Estimates for ideal, clean interfaces

NiSi<sub>2</sub>(111) [Fm-3m] deposited on Nb<sub>3</sub>S<sub>4</sub>(10-10) [P6<sub>3</sub>/m]
functional: surrogate r2SCAN+rVV10
interfacial work of separation: 1.64 J/m^2

CuAu(110) [P4/mmm] deposited on CaCN<sub>2</sub>(01-12) [R-3m]
functional: surrogate r2SCAN+rVV10
remark: this method failed a lab check: work of separation
interfacial work of separation: 0.77 J/m^2

Ti<sub>5</sub>Si<sub>3</sub>(10-10) [P6<sub>3</sub>/mcm] deposited on Nd<sub>2</sub>O<sub>3</sub>(0001) [P-3m1]
functional: surrogate r2SCAN+rVV10
remark: this method failed a lab check: work of separation
interfacial work of separation: 2.09 J/m^2

NiSi<sub>2</sub>(111) [Fm-3m] deposited on ZrTe(11-20) [P-6m2]
functional: surrogate r2SCAN+rVV10
interfacial work of separation: 1.91 J/m^2

LaRh(010) [Cmcm] deposited on KLuS<sub>2</sub>(10-14) [R-3m]
functional: surrogate r2SCAN+rVV10
remark: this method failed a lab check: work of separation
interfacial work of separation: 1.1 J/m^2

TaSe<sub>3</sub>(10-1) [P2<sub>1</sub>/m] deposited on CsBr(110) [Pm-3m]
functional: surrogate r2SCAN+rVV10
remark: this method failed a lab check: work of separation
interfacial work of separation: 0.25 J/m^2

Nb<sub>3</sub>Pt(111) [Pm-3n] deposited on Mg(10-10) [P6<sub>3</sub>/mmc]
functional: surrogate r2SCAN+rVV10
interfacial work of separation: 2.74 J/m^2

Rh<sub>2</sub>P(111) [Fm-3m] deposited on CdSe(11-20) [P6<sub>3</sub>mc]
functional: surrogate r2SCAN+rVV10
remark: this method failed a lab check: work of separation
interfacial work of separation: 1.06 J/m^2

P63/mcm Y5Si3(0001) on P-3m1 MgO2H2(0001)
functional: surrogate r2SCAN+rVV10
remark: this method failed a lab check: work of separation
interfacial work of separation: 1.24 J/m^2

MgB<sub>2</sub>(10-10) [P6/mmm] deposited on Mg<sub>2</sub>Ge(110) [Fm-3m]
functional: surrogate r2SCAN+rVV10
remark: this method failed a lab check: work of separation
interfacial work of separation: 2.5 J/m^2

Ga<sub>4</sub>GeO<sub>8</sub>(20-1) [C2/m] deposited on MgTe(11-20) [P6<sub>3</sub>mc]
functional: surrogate r2SCAN+rVV10
interfacial work of separation: 0.75 J/m^2

LaRh(010) [Cmcm] deposited on Ba<sub>2</sub>SnO<sub>4</sub>(001) [I4/mmm]
functional: surrogate r2SCAN+rVV10
remark: this method failed a lab check: work of separation
interfacial work of separation: 1.55 J/m^2

Pnma Co2Si(100) on P4/mmm K2PtCl4(001)
functional: surrogate r2SCAN+rVV10
remark: this method failed a lab check: work of separation
interfacial work of separation: 1.02 J/m^2

CoSi<sub>2</sub>(110) [Fm-3m] deposited on Ru<sub>7</sub>B<sub>3</sub>(11-20) [P6<sub>3</sub>mc]
functional: surrogate r2SCAN+rVV10
interfacial work of separation: 4.62 J/m^2

NiAl(110) [Pm-3m] deposited on LiB<sub>3</sub>O<sub>5</sub>(100) [Pna2<sub>1</sub>]
functional: surrogate r2SCAN+rVV10
remark: this method failed a lab check: work of separation
interfacial work of separation: 0.9 J/m^2

Co<sub>2</sub>Al<sub>9</sub>(001) [P2<sub>1</sub>/c] deposited on BeSe(110) [F-43m]
functional: surrogate r2SCAN+rVV10
remark: this method failed a lab check: work of separation
interfacial work of separation: 0.8 J/m^2

K(110) [Im-3m] deposited on CuGaS<sub>2</sub>(110) [I-42d]
functional: surrogate r2SCAN+rVV10
remark: this method failed a lab check: work of separation
interfacial work of separation: 1.35 J/m^2

Zr(0001) on GeO2(110) (rutile structure)
functional: surrogate r2SCAN+rVV10
remark: this method failed a lab check: a work of adhesion's change between two substrates
interfacial work of separation: 3.15 J/m^2

Ta(110) [Im-3m] deposited on GdScO<sub>3</sub>(100) [Pnma]
functional: surrogate r2SCAN+rVV10
remark: this method failed a lab check: work of separation
interfacial work of separation: 2.41 J/m^2

LuIr<sub>2</sub>(100) [Fd-3m] deposited on Nb(100) [Im-3m]
functional: surrogate r2SCAN+rVV10
interfacial work of separation: 5.21 J/m^2

TiN(100) [Fm-3m] deposited on V<sub>3</sub>S(110) [I-42m]
functional: surrogate r2SCAN+rVV10
interfacial work of separation: 2.18 J/m^2

Cu<sub>2</sub>S(100) [P4<sub>3</sub>2<sub>1</sub>2] deposited on BaB<sub>2</sub>Se<sub>6</sub>(001) [Cmce]
functional: surrogate r2SCAN+rVV10
interfacial work of separation: 0.28 J/m^2

Ni<sub>3</sub>Ge(111) [Pm-3m] deposited on TiW(111) [Fd-3m] [bcc (111)]
functional: surrogate r2SCAN+rVV10
interfacial work of separation: 4.36 J/m^2

CoSn<sub>2</sub>(110) [I4/mcm] deposited on TbHg(100) [Pm-3m]
functional: surrogate r2SCAN+rVV10
interfacial work of separation: 2.83 J/m^2

Im-3m Ta(100) on P42/m PdS(001)
functional: surrogate r2SCAN+rVV10
remark: this method failed a lab check: work of separation
interfacial work of separation: 4.34 J/m^2

RuO<sub>2</sub>(101) [P4<sub>2</sub>/mnm] deposited on GdAlO<sub>3</sub>(110) [Pnma]
functional: surrogate r2SCAN+rVV10
remark: this method failed a lab check: work of separation
interfacial work of separation: 2.1 J/m^2

LaPd<sub>3</sub>(100) [Pm-3m] deposited on YPO<sub>4</sub>(110) [I4<sub>1</sub>/amd]
functional: surrogate r2SCAN+rVV10
remark: this method failed a lab check: work of separation
interfacial work of separation: 0.9 J/m^2

Pm-3m CoGa(110) on Fm-3m Pd(100)
functional: surrogate r2SCAN+rVV10
interfacial work of separation: 3.88 J/m^2

Pm-3m Ba3SnO(110) on Pm-3m VTc(110)
functional: surrogate r2SCAN+rVV10
interfacial work of separation: 1.27 J/m^2

NdB<sub>6</sub>(111) [Pm-3m] deposited on Ta<sub>5</sub>N<sub>6</sub>(0001) [P6<sub>3</sub>/mcm]
functional: surrogate r2SCAN+rVV10
interfacial work of separation: 2.16 J/m^2

Ca(001) on Ni2B(101) (CuAl2 structure)
functional: surrogate r2SCAN+rVV10
remark: this method has passed no lab check, and failed one on pairs that react
interfacial work of separation: 2.81 J/m^2

Zn(0001) [P6<sub>3</sub>/mmc] deposited on MgBe<sub>2</sub>N<sub>2</sub>(0001) [P-3m1]
functional: surrogate r2SCAN+rVV10
remark: this method failed a lab check: work of separation
interfacial work of separation: 0.63 J/m^2